Calculated results with some random noise added

Q: What does approximate DFT-HSE06 give for Al replacing La neighboring N replacing O in hexagonal La₂O₃ (remark: the host may rearrange around Al_La–N_O(+7); Al_La–N_O(+7) may not be converged; the host may rearrange around N_O(+7); N_O(+7) may not be converged)?
A: The binding energy (positive if they attract) (Fermi level at the host's own trapped hole's level) is 1.12 eV.

Task: estimate the approximate DFT-HSE06 result for Al on Ti's site next to Nb on Ti's site in anatase TiO2 (I41/amd) (remark: the host may rearrange around Al_Ti–Nb_Ti(+2)).
Answer: transition level above valence band (+2/+1) 0.51 eV

Q: What does approximate DFT-HSE06 give for Mg on Ga's site next to a vacancy of P in zinc-blende GaP (F-43m)?
A: The transition level above valence band (-1/-2) is 1.94 eV.

Task: estimate the approximate DFT-HSE06 result for Pᵢ diffusion in GaSb (F4̄3m, cubic) (zinc-blende, q=+1).
Answer: migration barrier (in all three dimensions) 0.92 eV

Q: What does approximate DFT-HSE06 give for the O self-interstitial neighboring the O self-interstitial in InGaZnO₄ (P2/m, monoclinic) (modeled as an ordered alloy)?
A: The transition level above valence band (0/-2) is 1.69 eV.

Task: estimate the approximate DFT-r2SCAN result for Liᵢ diffusion in MgO (Fm3̄m, cubic) (rock-salt, q=+1).
Answer: migration barrier (in all three dimensions) 1.43 eV

Task: estimate the approximate DFT-r2SCAN result for Asᵢ diffusion in Si (Fd3̄m, cubic) (diamond-cubic, q=+1) (remark: In r2SCAN a form with the displaced host atom further from the guest, or the host further rearranged, lies up to 0.1 eV below the lowest compact form).
Answer: migration barrier (in all three dimensions) 0.1 eV

Q: What does approximate DFT-HSE06 give for La replacing Al neighboring Mg replacing Al in alpha-Al₂O₃?
A: The binding energy (positive if they attract) (La_Al(+1) + Mg_Al(-1) → La_Al–Mg_Al(0)) is 0.8 eV.

Q: What does approximate DFT-HSE06 give for Zr on Y's site next to a vacancy of Y in cubic Y2O3 (Ia-3) (remark: the host may rearrange around Zr_Y–v_Y(+1))?
A: The binding energy (positive if they attract) (Zr_Y(+1) + v_Y(0) → Zr_Y–v_Y(+1)) is 0.41 eV.

Q: What does approximate DFT-HSE06 give for an interstitial N atom neighboring an interstitial O atom in 4H-SiC (P6₃mc, hexagonal) (remark: N_i–O_i can rearrange into a lower defect; N_i can rearrange into a lower defect)?
A: The binding energy (positive if they attract) (between neutral defects) is 1.19 eV.

Q: What does approximate DFT-HSE06 give for B on Al's site next to interstitial H in wurtzite AlN (P63mc)?
A: The transition level above valence band (+1/-1) is 4.03 eV.

Q: What does approximate DFT-HSE06 give for an interstitial H atom neighboring an interstitial H atom in HfZrO₄ (Pc, monoclinic) (modeled as an ordered alloy)?
A: The transition level above valence band (+2/0) is 3.81 eV.

Task: estimate the approximate DFT-HSE06 result for Si replacing In neighboring an interstitial H atom in c-In₂O₃.
Answer: binding energy (positive if they attract) (between neutral defects) 0.19 eV

Q: What does approximate DFT-r2SCAN give for Siᵢ diffusion in YF₃ (Pnma, orthorhombic) (orthorhombic, q=+4) (remark: 1 of the search's elastic bands or relaxations gave no result, which could hide a lower path)?
A: The migration barrier (along [0 1 0]) is 2.16 eV.

Task: estimate the approximate DFT-HSE06 result for Sr replacing Hf neighboring an interstitial Cu atom in monoclinic HfO₂ (remark: the host may rearrange around Sr_Hf–Cu_i(-3)).
Answer: binding energy (positive if they attract) (Fermi level at the conduction band's bottom) 0.1 eV

Q: What does approximate DFT-HSE06 give for N on C's site next to Si on C's site in C (Fd-3m)?
A: The binding energy (positive if they attract) (N_C(0) + Si_C(0) → N_C–Si_C(0)) is 0.72 eV.

Q: What does approximate DFT-HSE06 give for In on Sn's site next to Na on Sn's site in alpha-SnO (P4/nmm)?
A: The transition level below conduction band (0/-2) is 0.04 eV.

Q: What does approximate DFT-HSE06 give for a vacant Si site neighboring an interstitial H atom in hafnon (HfSiO₄) (remark: v_Si(-4) may not be converged; v_Si can rearrange into a lower defect)?
A: The binding energy (positive if they attract) (v_Si(-4) + H_i(+1) → v_Si–H_i(-3)) is 3.65 eV.

Task: estimate the approximate DFT-HSE06 result for Si replacing Zr neighboring a vacant Zr site in monoclinic ZrO₂ (P2₁/c, monoclinic) (remark: Si_Zr–v_Zr(-4) may not be converged; v_Zr can rearrange into a lower defect).
Answer: binding energy (positive if they attract) (Si_Zr(0) + v_Zr(-4) → Si_Zr–v_Zr(-4)) 2.72 eV

Task: estimate the approximate DFT-HSE06 result for Al replacing Ga neighboring a vacant N site in wurtzite GaN (P6₃mc, hexagonal).
Answer: binding energy (positive if they attract) (Fermi level at the valence band's top) -0.49 eV

Q: What does approximate DFT-HSE06 give for P replacing Si neighboring P replacing Si in β-Si₃N₄ (remark: P_Si–P_Si(-6) may not be converged; some electrons of P_Si–P_Si(-6) may be the host's own; some electrons of P_Si(-3) may be the host's own)?
A: The binding energy (positive if they attract) (P_Si(-3) + P_Si(-3) → P_Si–P_Si(-6)) is -1.23 eV.

Task: estimate the approximate DFT-HSE06 result for In replacing Ga neighboring Mg replacing Ga in monoclinic Ga₂O₃.
Answer: transition level above valence band (0/-1) 0.7 eV

Task: estimate the approximate DFT-HSE06 result for a vacant Te site in cubic CdTe.
Answer: transition level above valence band (+2/0) 1.29 eV

Q: What does approximate DFT-HSE06 give for a vacancy of Zn next to a vacancy of Zn in zinc-blende ZnSe (F-43m) (remark: v_Zn–v_Zn(0) can rearrange into a lower defect; the host may rearrange around v_Zn–v_Zn(0); v_Zn–v_Zn can rearrange into a lower defect)?
A: The binding energy (positive if they attract) (between neutral defects) is 1.94 eV.

Q: What does approximate DFT-HSE06 give for As replacing Si neighboring an interstitial H atom in zinc-blende SiGe (modeled as an ordered alloy) (remark: As_Si–H_i(0) can rearrange into a lower defect; As_Si–H_i can rearrange into a lower defect)?
A: The binding energy (positive if they attract) (between neutral defects) is 1.42 eV.

Task: estimate the approximate DFT-r2SCAN result for He migration by the interstitial mechanism in ZnO (P63mc) (wurtzite, charge 0).
Answer: migration barrier (along [0 0 1]) 0.81 eV

Q: What does approximate DFT-HSE06 give for Pᵢ diffusion in BeO (P6₃mc, hexagonal) (wurtzite, q=+5) (remark: In r2SCAN another form that isn't compact lies up to 0.1 eV below the one that the barrier counts from)?
A: The migration barrier (within the (0 0 1) plane) is 3.72 eV.

Task: estimate the approximate DFT-r2SCAN result for H migration by the interstitial mechanism in W (Im-3m) (bcc).
Answer: migration barrier (in all three dimensions) 0.14 eV

Q: What does approximate DFT-r2SCAN give for the Ti–vacancy pair moving on the Sc sublattice in Sc₂O₃ (Ia3̄, cubic) (bixbyite, q=-2)?
A: The migration barrier (in all three dimensions) is 2.62 eV.

Q: What does approximate DFT-HSE06 give for As on Ge's site next to P on Ge's site in diamond-cubic Ge (Fd-3m)?
A: The binding energy (positive if they attract) (Fermi level at mid-gap) is -0.48 eV.

Q: What does approximate DFT-HSE06 give for the Te–vacancy pair moving on the As sublattice in AlAs (F4̄3m, cubic) (zinc-blende, q=0)?
A: The migration barrier (in all three dimensions) is 2.02 eV.

Q: What does approximate DFT-HSE06 give for As migration by the interstitial mechanism in Si2N2O (Cmc21) (orthorhombic, charge -1)?
A: The migration barrier (along [0 0 1]) is 0.87 eV.